Task: estimate the ML-r²SCAN+rVV10 with HSE06 band edges result for antisite Al on the Te sublattice (AlTe) in copper aluminum telluride CuAlTe2 in I-42d, tetragonal (remark: further charges may be stable).
Answer: acceptor ionization energy (0/-) 1.1 eV

Task: estimate the ML-HSE result for N replacing P (NP) in ruthenium phosphide RuP4 in P-1, triclinic (remark: further charges may be stable).
Answer: acceptor ionization energy (0/-) 1.6 eV

Task: estimate the ML-r²SCAN with HSE06 band edges result for Ta replacing Sn (TaSn) in Be2Sn2As3P in C2, monoclinic (remark: further charges may be stable).
Answer: acceptor ionization energy (0/-) 1.0 eV

Q: What does ML-HSE give for N replacing O (NO) in Bi4TeSeO4 in P6_3/mmc, hexagonal (remark: further charges may be stable)?
A: The acceptor ionization energy (0/-) is 0.0 eV.

Q: What does ML-r²SCAN with HSE06 band edges give for Al replacing Si (AlSi) in Mg2SnSiP4 in I-4, tetragonal (remark: further charges may be stable)?
A: The acceptor ionization energy (0/-) is 0.2 eV.

Task: estimate the ML-r²SCAN+rVV10 with HSE06 band edges result for antisite Sn on the Se sublattice (SnSe) in Sc6Sn3Se8S4 in Fmm2, orthorhombic (remark: further charges may be stable).
Answer: acceptor ionization energy (0/-) 0.4 eV

Q: What does ML-HSE give for interstitial O in AcOBr in P4/nmm (remark: further charges may be stable)?
A: The acceptor ionization energy (0/-) is 2.9 eV.

Q: What does ML-HSE give for Cr on Ti's site in Ti3O3N2 in Cmcm (remark: further charges may be stable)?
A: The acceptor ionization energy (0/-) is 1.1 eV.